Approximate values from a learned model (not simulated directly):

crystal	symmetry	case	theory	remark	result
NbGe₂ on top of AlN(0001̄)	-	-	ML-r2SCAN meta-GGA	-	areal energy density of the interface 2.50 J/m2
amorphous ErYO₃/MoSe₂ monolayer interface	-	-	ML-r2SCAN with hybrid band edges	a learned potential made the glass; this method failed a lab check; 4f levels left out	electron barrier height 2.96 eV
La₀.₇₇Ga₀.₂₃O₁.₅ glass	-	-	ML-r2SCAN+rVV10	a learned potential made the glass	E_form -3.34 eV per atom
Mg₂Na₃O₁₆P₅	P2/c, no. 13	-	ML-HSE06 hybrid DFT	-	electronic dielectric constant 2.36
CuO₆SSeSr (001)	P2₁/c, no. 14	from the bulk band edges	ML-r2SCAN meta-GGA	-	IP 6.39 eV
Cd₂HgO₃	R3̄m, no. 166	Hg-site Li	an ML model of the study of a defect (r2SCAN, against HSE06's band edges)	further charges may be stable	E_f(defect) at E_F = (E_V + E_C)/2 for the most favorable chemical potentials 2.07 eV
CoRhTi₂	I4/mmm, no. 139	-	ML-r2SCAN meta-GGA	-	rigidity modulus 70 GPa
β-hafnium nitride iodide	-	-	ML-r2SCAN meta-GGA	-	electron band mass 0.77 m_0
NbFeSb(100) on a CaHCl(001) substrate	-	-	ML-r2SCAN+rVV10 with HSE06 band edges	-	band offset VBM(NbFeSb) − VBM(CaHCl) 3.19 eV
AlNaO₆Si₂	C2/c, no. 15	-	ML-r2SCAN meta-GGA	-	electron band mass 0.44 m_0
FrZnI3	Cmc21	(310) surface	ML-r2SCAN+rVV10	-	IP 6.01 eV
Li4ZnMnO6	C2	-	ML-r2SCAN meta-GGA	-	compression modulus 118 GPa
Mg₂SiO₄(100)/Hf₂Si(211) stack	-	-	ML-r2SCAN+rVV10	this method failed a lab check	W_sep 1.55 J/m2
O₉S₂W	P2₁/c, no. 14	temperature: 300	ML-r2SCAN meta-GGA	-	Tr(κ_L)/3 of the isotopically pure material at room temperature (BTE, r2SCAN functional) 1.07 W m⁻¹ K⁻¹
Ti₄₈Te₂₃Sb₁₈Si₁₁ glass	-	-	ML-r2SCAN+rVV10	a learned potential made the glass	Young modulus 66 GPa
amorphous SiO2/HfO2 with an oxide layer of 75% Ta and 25% Sn	-	-	ML-r2SCAN meta-GGA	a learned potential made the glass; this method failed a lab check; the HfO2 is largely crystalline	threshold voltage shift -0.218 V